Note: every value here is a machine-learned estimate of the named method's result; none was calculated or measured. Some random noise has been added.

For a system consisting of Fᵢ-Clᵢ in Si-I, the ML-predicted HSE binding energy (positive if they attract) (between neutral defects) is 0.75 eV.
In the ML-predicted r2SCAN+rVV10 description of LiNbO$_{3}$(11$\bar{2}$0) coated with Cu(111), with chlorine at 0.13 monolayer coverage at the boundary (remark: this method failed a lab check: a work of adhesion's change between two substrates), the relaxed separation work (lower of the values for leaving the impurity on the film or on the substrate) is 0.6 J m-2.
For the complex binding energy (energy cost of separating the pair) for neutral defects of the Fe-Ni pair (Fe_i–Ni_i) in 3C-silicon carbide, ML-predicted HSE yields about 1.67 eV.
We report the ML-predicted r2SCAN+rVV10 relaxed adhesion energy (work per area to split the interface, minimized over which surface keeps the impurity) for Ir(001) on LaAlO$_{3}$(11$\bar{2}$0) with 4.1e14 hydrogen atoms per square centimetre between them (remark: this method failed a lab check: a work of adhesion's change between two substrates) as 1.5 J m-2.
At the ML-predicted HSE level, the association energy (positive means attraction) for neutral pair from neutral constituents for the gold–chlorine complex ($\mathrm{Au_{Ge}}$–$\mathrm{Cl_{i}}$) in germanium is about 1.22 eV.
For reference, the ML-predicted HSE binding energy (positive if they attract) (between neutral defects) for a Zr_Al-Sc_i pair in AlN is 0.0 eV.
The ML-predicted HSE functional places the binding energy (positive if they attract) (between neutral defects) for a pair made of substitutional iron and a hydrogen interstitial in Si-I at 1.9 eV.
Property: binding energy for neutral defects (energy cost of separating the pair); system: La at a substitutional site complexed with a Ta interstitial in diamond cubic silicon (Fd-3m, #227); ML-predicted HSE value: 2.38 eV.
For the interfacial segregation energy (energy at the preferred interface site, taking the semiconductor interior as zero) of an interface between WB (relaxed from COD 9008954) and Si(110) containing one titanium atom in an interstitial position (remark: an idealized interface), ML-predicted r²SCAN yields -2.8 eV.
Q: What is the ML-predicted HSE pairing energy (neutral pair from neutral constituents, > 0 is attractive) for the Bi-Cl pair (Bi_O–Cl_O) in cubic Sc2O3 (Ia-3)? A: about 3.0 eV.
For nitrogen on a host lattice site located at the Si(001)/V$_{2}$H boundary (remark: an idealized interface), we find the ML-predicted r²SCAN segregation energy per dopant atom to be -2.69 eV.
Here the binding energy of the complex for neutral pair from neutral constituents (positive = bound) for the Ag–Co complex (Ag_Hf–Co_Hf) in monoclinic hafnium(IV) oxide is given by ML-predicted HSE as about 0.5 eV.
[ML-predicted HSE] The interstitial binding energy (relative to the existing neutral cluster and a distant neutral interstitial, positive if bound) for a single aluminum interstitial attached to a vacancy decorated with three Se on adjacent substitutional sites in elemental silicon-I is about 2.4 eV.
Note on nitrogen occupying one Si site at the interface of Ru$_{2}$Si on SiGe(110) (remark: an idealized interface): interfacial segregation energy with ML-predicted r²SCAN is -0.8 eV.
The predicted relaxed interfacial work of separation for a layer of Cu(111) on a substrate of MoSi-terminated Mo$_{3}$Si(001) with 11.6 atoms/nm² of nitrogen sandwiched between them (remark: not checked against measurements), using ML-predicted r²SCAN, is 1.75 J m-2.
Next is an extra nitrogen atom between lattice sites sitting between the Ni$_{3}$Si film and the Ge(110) surface (remark: an idealized interface), where ML-predicted r²SCAN puts the bulk-to-interface segregation energy at -1.4 eV.
